Estimated by a model fitted to DFT

crystal  method  remark  work of separation [J/m²]
cubic RbI(110) on a cubic Cu2O(110) substrate  ML-estimated r2SCAN+rVV10  -  0.8
cubic Nb(111) on a hexagonal ZrTe(10-10) substrate  ML-estimated r2SCAN+rVV10  -  2.03
cubic Si(111) on a hexagonal BaTiSi3O9(0001) substrate  ML-estimated r2SCAN+rVV10  -  2.39
orthorhombic TaB(111) on a tetragonal CsN3(110) substrate  ML-estimated r2SCAN+rVV10  this method failed a lab check: work of separation  0.35